Neural-network predictions for real and hypothetical materials (not first-principles results)

ML-r2SCAN+rVV10 with HSE06 band edges run on Aea2 Si2CN4(100) on P4/nmm Ba2OTe(001) finished: band offset CBM(Si2CN4) − CBM(Ba2OTe) = 1.72 eV
ML-r2SCAN+rVV10 with HSE06 band edges run on cubic Na2O(111) grown on orthorhombic Bi2Al4O9(010) finished: band offset CBM(Na2O) − CBM(Bi2Al4O9) = 1.09 eV
ML-r2SCAN+rVV10 with HSE06 band edges run on cubic GeTe(110) grown on tetragonal Sr4As2O(001) finished: band offset CBM(GeTe) − CBM(Sr4As2O) = -0.74 eV
ML-r2SCAN+rVV10 with HSE06 band edges run on P43212 ZnP2(001) on C2221 BaNb2O6(021) finished: band offset CBM(ZnP2) − CBM(BaNb2O6) = 0.83 eV
ML-r2SCAN+rVV10 with HSE06 band edges run on cubic BN(110) grown on cubic KF(100) finished: band offset CBM(BN) − CBM(KF) = -0.68 eV
ML-r2SCAN+rVV10 with HSE06 band edges run on hexagonal AcBr3(11-20) grown on tetragonal BiOCl(001) finished: band offset CBM(AcBr3) − CBM(BiOCl) = 2.11 eV
ML-r2SCAN+rVV10 with HSE06 band edges run on rhombohedral KBiS2(10-14) grown on cubic InP(100) finished: band offset CBM(KBiS2) − CBM(InP) = -0.52 eV
ML-r2SCAN+rVV10 with HSE06 band edges run on tetragonal LaOF(101) grown on cubic AlAs(111)A finished: band offset CBM(LaOF) − CBM(AlAs) = 1.32 eV
ML-r2SCAN+rVV10 with HSE06 band edges run on rhombohedral NaHoS2(10-14) grown on tetragonal SmSF(001) (remark: 4f levels left out) finished: band offset CBM(NaHoS2) − CBM(SmSF) = 1.51 eV
ML-r2SCAN+rVV10 with HSE06 band edges run on cubic Mg2Sn(110) grown on cubic K3AuO(110), lattice match 2 finished: band offset CBM(Mg2Sn) − CBM(K3AuO) = -0.40 eV
ML-r2SCAN+rVV10 with HSE06 band edges run on I4/mmm BaO2(001) on F-43m BP(100), fit 2 finished: band offset CBM(BaO2) − CBM(BP) = 1.38 eV
ML-r2SCAN+rVV10 with HSE06 band edges run on trigonal La2O2Se(01-11) grown on tetragonal SrTiO3(110) finished: band offset CBM(La2O2Se) − CBM(SrTiO3) = 1.62 eV